Q: What does ML-r2SCAN+rVV10 give for a (011)-oriented Pu₂Ag₂Zn surface (space group Immm)?
A: The surface energy γ is 1.21 J m⁻².

Q: What does ML-r²SCAN give for the (10-1) surface of Ni8PdPt3Rh4O32 (space group P2)?
A: The surface energy γ is 1.40 J m⁻².

Task: estimate the ML-r²SCAN result for a (010)-oriented Ba₂V₂O₇ surface (space group P1̄).
Answer: surface energy γ 0.43 J m⁻²

Q: What does ML-r²SCAN give for a (103)-oriented NbZnGa surface (space group P4/nmm)?
A: The surface energy γ is 1.67 J m⁻².